Task: estimate the ML-r²SCAN with hybrid band edges result for amorphous Mg2Y2S5 on 4H-SiC (remark: a learned potential made the glass; this method failed a lab check).
Answer: electron tunneling barrier 0.09 eV

Task: estimate the ML-r²SCAN result for ScHfN2 [R-3m].
Answer: r2SCAN plasma frequency 6.79 eV

Q: What does ML-r²SCAN give for a-ZrO2 with a crystalline Zr3Hf overlayer, with 2 interfacial O atoms per nm² (remark: a learned potential made the glass; this method failed a lab check)?
A: The metal gate effective work function is 3.51 eV.

Q: What does an ML model of the study of adsorption in HSE06 (starting from r²SCAN's structures) give for a (001) slab of orthorhombic Ce3As5S [No. 59]?
A: The adsorption energy E_ads of O at the HSE06 level is 0.02 eV.

Q: What does ML-HSE give for a (11-3) slab of monoclinic YNdBa2O6 [No. 14] (from the bulk band edges) (remark: 4f levels left out)?
A: The ionization energy is 5.90 eV.

Q: What does ML-r²SCAN give for amorphous Sb12Si20Se47Te21 (remark: a learned potential made the glass)?
A: The static relative permittivity is 11.7.

Q: What does ML-GGA-PBEsol give for a (113) slab of tetragonal CuPd9V2 [No. 123]?
A: The workfunction is 4.97 eV.

Q: What does ML-r²SCAN give for monoclinic ThGaBaN3 [No. 15] (at T = 300 K)?
A: The monoisotopic lattice thermal conductivity is 3.4 W/m·K.

Q: What does ML-r²SCAN give for trigonal Au3CuNbAs3 [No. 143]?
A: The plasma energy is 2.78 eV.

Task: estimate the ML-r²SCAN result for the (100) surface of CuVN2 [P4/mmm].
Answer: surface energy per unit area 0.80 J/m2

Task: estimate the ML-r²SCAN+rVV10 result for a film of hexagonal CuS(0001) on orthorhombic CdP2(100) (remark: this method failed a lab check).
Answer: ideal work of separation (W_sep) 0.95 J/m2

Q: What does ML-r²SCAN with HSE06 band edges give for the InP(001)–Mo3S4 interface (remark: this method failed a lab check)?
A: The Schottky barrier to the conduction band is 0.40 eV.

Task: estimate the ML-r²SCAN on a learned potential's paths result for Ga migration by the vacancy mechanism in La6Sc10Cr3Ga20 [I4/mmm] (path: the easiest).
Answer: migration energy 1.00 eV

Q: What does ML-HSE give for orthorhombic NbCs3Te2S2 [No. 42]?
A: The predicted bandgap energy is 2.39 eV.

Task: estimate the ML-r²SCAN result for orthorhombic CuRhSm [No. 62].
Answer: electron-phonon resistivity at 300 K 30.8 micro-ohm cm

Q: What does ML-r²SCAN give for amorphous SiO2/HfO2 with a mixed-oxide dipole layer (50% Al, 50% Po) (remark: a learned potential made the glass; this method failed a lab check; the HfO2 is largely crystalline)?
A: The Vth shift is -0.600 V.